Estimates, from a fitted model

For each compound: ML-estimated Debye temperature [K]; ML-estimated thermal conductivity k [W/(m K)]; ML-estimated formation energy [eV/atom]; ML-estimated rigidity modulus [GPa]; ML-estimated highest phonon frequency [cm⁻¹]
calcium ruthenium phosphide CaRu4P12: 584 7.5 -0.63 97 504
C15H10O1.3Sb0.7: 245 3.53 0.05 4.84 3340
V1.1Ru0.9 intermetallic: 427 14.9 -0.25 97 261
Cs3Sc2InSb2As2: 153 0.97 -0.81 12.3 276
Ce4MgIr intermetallic: 160 0.86 -0.40 18.8 228
BaCo1.8Pt0.2Al9 intermetallic: 453 45.4 -0.39 60 394
lanthanum platinum nitride LaPt2N2: 304 11.8 -0.64 78 639
LiPt2Rh intermetallic: 306 75 -0.32 83 325
AlZn2Au intermetallic: 254 56 -0.29 38.2 263
HoSrZr intermetallic: 171 7.9 0.02 16.7 159
PdSe0.5Te0.5: 203 12.5 -0.36 21.0 196
Ir0.9Te0.084Sb0.756Se: 291 6.1 -0.51 73 256
ErRhZn5: 324 34.1 -0.47 51 247
C0.1Nb0.9TaTiVZr: 242 11.7 -0.09 43.9 352
NbPb3: 125 6.6 0.04 21.3 145
LiRuPHO5: 459 3.50 -1.89 40.6 2222